formula  space group  functional  single-crystal elastic constant C33 [GPa]
triclinic Lu$_{10}$H$_9$ClSe$_2$  P$\bar{1}$  ML-r²SCAN+rVV10  126
hexagonal La$_{15}$Mg$_3$AlZn$_9$Ge$_4$  P$\bar{6}$m2  ML-r2SCAN meta-GGA  82
trigonal ZrNbFePd$_8$Ru  P3m1  ML-r2SCAN meta-GGA  318
YFeAl9  P63/mmc  ML-r2SCAN meta-GGA  162
orthorhombic NiPtPdGa  Pmmm  ML-r2SCAN meta-GGA  270
tetragonal Fe$_2$HfSi  I4/mmm  ML-r2SCAN meta-GGA  387
monoclinic Hg$_2$Pd(NO$_2$)$_4$  P2$_1$/c  ML-r2SCAN meta-GGA  45
tetragonal Ca$_2$Ir$_4$GeSb$_3$  P$\bar{4}$m2  ML-r2SCAN meta-GGA  204
tetragonal ZnCr$_5$S$_8$  I$\bar{4}$m2  ML-r2SCAN meta-GGA  130
trigonal ZrNbS$_4$  P$\bar{3}$m1  ML-r²SCAN+rVV10  41
orthorhombic MnP$_2$Se$_2$S$_2$  Pbcn  ML-r2SCAN meta-GGA  37
orthorhombic NbWC$_3$  Cmcm  ML-r2SCAN meta-GGA  625
tetragonal YbV$_4$Al$_8$  I4/mmm  ML-r2SCAN meta-GGA  214
tetragonal HfFe$_8$Sn$_4$  I4/mmm  ML-r2SCAN meta-GGA  210
orthorhombic Ti$_2$GaSi$_3$  C222$_1$  ML-r2SCAN meta-GGA  308
CeCo2Al8  Pbam  ML-r2SCAN meta-GGA  217
triclinic KIn  P$\bar{1}$  ML-r2SCAN meta-GGA  29
Sc2Rh2Si3Ge  Cm  ML-r2SCAN meta-GGA  229
trigonal Hf$_2$Ni$_6$Ga  P$\bar{3}$m1  ML-r2SCAN meta-GGA  284
monoclinic Na$_3$Bi$_2$O$_6$  C2  ML-r2SCAN meta-GGA  95
orthorhombic NbMoNi$_6$  Pmm2  ML-r2SCAN meta-GGA  395
monoclinic Mg$_3$Ru$_2$Ge$_4$  C2/m  ML-r2SCAN meta-GGA  168
Ta2Nb32Ge3Au  Cm  ML-r2SCAN meta-GGA  249
orthorhombic SrCuIn$_5$  Cmcm  ML-r2SCAN meta-GGA  72
orthorhombic Y$_2$TiNiAl$_3$Ge$_2$  Amm2  ML-r2SCAN meta-GGA  199
orthorhombic Al$_{12}$MnFe$_3$  Pmmm  ML-r2SCAN meta-GGA  200
C16H20CoN14Mg2  P-1  ML-r²SCAN+rVV10  35
AlZnHg3BiRh2S10  P1  ML-r2SCAN meta-GGA  89
Ta3CrGa4  Pmm2  ML-r2SCAN meta-GGA  286
tetragonal Pt$_4$Ag$_3$Zn  I4/mmm  ML-r2SCAN meta-GGA  201
GdCu10Ni2Ru  I-42m  ML-r2SCAN meta-GGA  230
rhombohedral Y$_4$RuCu$_2$Ag  R$\bar{3}$m  ML-r2SCAN meta-GGA  126